{"compound": "monoclinic LiH₃C₂N₂O₃", "space_group": "P2₁/m, monoclinic", "method": "ML-hybrid DFT (HSE06)", "high-frequency polarizability α_∞ [Å³ per formula unit]": 9.1}
{"compound": "orthorhombic SrFeSi₂O₆", "space_group": "Pbca, orthorhombic", "method": "ML-r²SCAN+U", "magnetic moment per atom [μ_B/atom]": 0.000}
{"compound": "monoclinic CaTa₃O₇N", "space_group": "Cm, monoclinic", "method": "ML-r²SCAN shifted to the HSE06 gap", "refractive index at 589 nm": 2.24}
{"compound": "monoclinic SrCuScS₃", "space_group": "P2₁/m, monoclinic", "method": "ML-hybrid DFT (HSE06)", "refractive index (RI)": 2.42}